Estimated by a model fitted to DFT

| Crystal | Functional | Remark | Result |
|---|---|---|---|
| Fm-3m Ca(110) on Cmcm YGe(010) | ML-predicted r²SCAN+rVV10 | - | work per unit area to separate the interface into two free surfaces 1.45 J/m² |
| Pbca PdSe2(001) on Fm-3m NaCl(110) | ML-predicted r²SCAN+rVV10 | - | work per unit area to separate the interface into two free surfaces 0.25 J/m² |
| F-43m CdTe(110) on Cmcm CsCuO(110) | ML-predicted r²SCAN+rVV10 | - | work per unit area to separate the interface into two free surfaces 0.25 J/m² |
| CaCd2Sb2(0001) on a PbF2(111) substrate | ML-predicted r²SCAN+rVV10 | - | work per unit area to separate the interface into two free surfaces 0.42 J/m² |
| Fm-3m AgCl(100) on P4/nmm LaCuOSe(101) | ML-predicted r²SCAN+rVV10 | - | work per unit area to separate the interface into two free surfaces 0.91 J/m² |
| AgMg(110) in contact with TaN(110) (rock salt structure) | ML-predicted r²SCAN+rVV10 | this method has passed no lab check, and failed one on pairs that react | reversible work per unit area to separate the interface into two free surfaces 2.76 J/m² |
| Ti2InN(0001) on a MnPd(110) substrate | ML-predicted r²SCAN+rVV10 | - | work per unit area to separate the interface into two free surfaces 4.1 J/m² |
| Au(111) on a Lu(0001) substrate | ML-predicted r²SCAN+rVV10 | - | work per unit area to separate the interface into two free surfaces 3.97 J/m² |
| Mo(110) on a PdS(101) substrate | ML-predicted r²SCAN+rVV10 | this method failed a lab check: work of separation | work per unit area to separate the interface into two free surfaces 3.35 J/m² |
| BaAgSb(0001) on a hexagonal BN(0001) substrate | ML-predicted r²SCAN+rVV10 | - | work per unit area to separate the interface into two free surfaces 0.27 J/m² |
| MoSi2(101) on a Pd3S(111) substrate | ML-predicted r²SCAN+rVV10 | - | work per unit area to separate the interface into two free surfaces 3.59 J/m² |
| CoGa(110) on a TiGe2(001) substrate | ML-predicted r²SCAN+rVV10 | - | work per unit area to separate the interface into two free surfaces 2.84 J/m² |